Estimates, from a fitted model

ML-estimated bulk modulus [gigapascals]:
SiCd₂ | 63
CrPdAu | 148
Mn₀.₉₆Pd₀.₀₄O₂ | 183
OsHo₂ | 85
Ho₁.₉₄Al₀.₀₆Si₄N₆C | 169
SrAs₂ | 41.6
Na₈IrO₆ | 57
I4/mmm BaSr2Cu2Bi2O8 | 78
BiOsW | 161
O₂P | 25.5
Rb₂PbI₆ | 11.4
ErCr₄Ga₈ | 106
Pm-3m CaHF₃ | 48.0
Ti₀.₃₄Zr₀.₆₆Te₂ | 28.7
Mg0.31Fe0.69O | 154
CaDy₂Al₂O₇ | 185
P2/m Se₁₇O₄₇ | 16.2
La4.9B0.1Ti5O17.05 | 146
SrSmGe4As7 | 52
ZnTi₂O₄ | 175
CaMgH4 | 48.3
NiIr₇ | 325
Ir₃La₂Pt | 165
GeSiS₃ | 20.0